Estimates, from a fitted model

Columns: ML-estimated band gap [eV]; ML-estimated melting point [kelvins]; ML-estimated average atomic volume [Å³ per atom]; ML-estimated bulk modulus B [gigapascals]
Ba0.98Nd0.02SnS3, 1.7 1305 24.9 51
Sn0.96Al0.04O2, 3.9 2065 11.74 213
PtSe, 0.76 1503 20.7 104
AsIrS, 1.6 1881 16.06 183
Sn0.96Ge0.04Se, 0.9 992 26.7 33.6
BrMnO2Sb, 2.8 1024 18.79 42.7
lanthanum pentaphosphate (LaP5O14), 7.8 1066 13.48 54
LiSb3BaSe6, 1.2 951 27.7 30.6
Bi3IIn2Te7, 0.63 886 33.9 30.1
Ta2FeAg6Te8S, 1.2 983 28.7 25.5
KAl6Dy2Pb2Br29, 3.9 576 34.2 10.8
Ni3P2S8 [P-3m1], 1.7 1084 19.60 27.9
Cr0.97Nd0.03AgSe2, 0.55 1256 20.8 58
CoKSb, 0.39 1011 28.3 25.1
Ca2Ge2MnOS6, 3.1 1217 22.0 49.4
GeSe3Tl2, 1.4 734 29.0 19.8